# Learned estimates of DFT results (not calculations)

[ML-r2SCAN] Co₃Tm₂Si₅ (space group #15): enthalpy of formation = -0.73 eV per atom